Machine-learning estimates for real and hypothetical materials (not simulated directly):

Within ML-r2SCAN, Ba2InSbO6 (Fm-3m) is found to have an ε(0) of 17.9.
GdTa3S9 (P21/m) was studied in ML-r2SCAN+U, where its estimated Eg equals 0.57 eV.